# ML estimates for known or invented materials (not first-principles results)

## BaCs4Te6 in R-3c, No. 167
ML-r²SCAN+rVV10 results
electron mass parallel to the c-axis: 0.86 m_0

## CaCdSe2 in Pmn2_1, No. 31
ML-r2SCAN results
electron mass parallel to the c-axis: 0.231 m_0